crystal & symmetry & case & method & median speed (heat carriers) [km/s] \\
\hline
ordered Ga$_{0.25}$Al$_{1.75}$O$_3$ & R$\bar{3}$ & T = 300 K & ML-r²SCAN & 5.94 \\
Na₂Pb₂US₆ & C2/m, no. 12 & calculated at 300 K & ML-r²SCAN+rVV10 & 1.67 \\
CaPbO$_3$ (calcium metaplumbate) & Pnma & T = 300 K & ML-r²SCAN & 2.48 \\
Cd$_6$Si$_6$Sb$_3$As$_2$P$_7$ & Cm & T = 300 K & ML-r²SCAN+rVV10 & 2.36 \\
Ra5Bi10Se12S18 & Pbcn & at 300 K & ML-r²SCAN & 1.39 \\
Ca$_6$ZnMnZr$_8$O$_{24}$ & R3 & T = 300 K & ML-r²SCAN & 3.39 \\
Ba$_2$TeCl$_2$ & P$\bar{3}$m1 & T = 300 K & ML-r²SCAN & 1.66 \\
Cu$_2$ZnIn$_2$S$_5$ & P$\bar{1}$ & T = 300 K & ML-r²SCAN & 2.35 \\
KScSn$_2$GeS$_6$ & P3m1 & T = 300 K & ML-r²SCAN+rVV10 & 1.97 \\
CoIn(AsO$_4$)$_2$ & I$\bar{4}$m2 & T = 300 K & ML-r²SCAN & 2.98 \\
BaMnS$_2$ & Cmcm & T = 300 K & ML-r²SCAN+rVV10 & 2.07 \\
LaAl$_5$O$_9$ & P2$_1$/c & T = 300 K & ML-r²SCAN & 3.61 \\
Ra₂CuTeO₆ & I4/mmm, no. 139 & calculated at 300 K & ML-r²SCAN & 2.36 \\
ZnGeAsP & I2$_1$2$_1$2$_1$ & T = 300 K & ML-r²SCAN & 2.82 \\
Cu2VO3(PO4) & Cm & at 300 K & ML-r²SCAN+U & 2.54 \\
LiBS$_2$O$_8$ & P2/c & T = 300 K & ML-r²SCAN & 2.68 \\
Ta$_2$V$_2$Br$_9$F$_3$ & R$\bar{3}$ & T = 300 K & ML-r²SCAN+U & 1.52 \\
Ce$_3$GaTiS$_7$ & P6$_3$ & T = 300 K & ML-r²SCAN & 2.39 \\
Zn$_2$Ta$_2$O$_7$ & C2/c & T = 300 K & ML-r²SCAN & 2.36 \\
KUSi$_2$O$_7$ & P4/mbm & T = 300 K & ML-r²SCAN+U & 2.84 \\
Na$_2$Tc$_3$AgO$_{12}$ & P2$_1$/c & T = 300 K & ML-r²SCAN & 1.56 \\
Cu$_2$RhO$_2$F & P2/m & T = 300 K & ML-r²SCAN & 2.53 \\
NdMg$_{16}$CuTe$_{14}$S$_4$ & P$\bar{1}$ & T = 300 K & ML-r²SCAN & 1.86 \\
SrGa$_4$O$_7$ & Pmn2$_1$ & T = 300 K & ML-r²SCAN & 1.71 \\
CaAsS & Pm & T = 300 K & ML-r²SCAN & 2.53 \\
RbGa$_3$(SeO$_3$)$_2$F$_6$ & P1 & T = 300 K & ML-r²SCAN & 2.10 \\
BeZnSn$_2$As$_4$ & I$\bar{4}$ & T = 300 K & ML-r²SCAN & 2.30 \\
CdGa$_4$Sb$_4$Se & R3m & T = 300 K & ML-r²SCAN+rVV10 & 1.98 \\
CaB$_2$C$_2$ & Cmce & T = 300 K & ML-r²SCAN & 6.35 \\
CaPdF4 & I4/mcm & at 300 K & ML-r²SCAN & 2.63 \\
BaPt$_2$S$_3$ & P4$_1$2$_1$2 & T = 300 K & ML-r²SCAN & 1.57 \\
Co$_2$Ge$_2$O$_7$ & Fd$\bar{3}$m & T = 300 K & ML-r²SCAN+U & 4.51 \\